Neural-network predictions for materials that may not exist.

- Os3Zn/a-Al2O3 gate stack: ML-DFT-r2SCAN (remark: a learned potential made the glass; this method failed a lab check) effective work function (EWF) 4.2 eV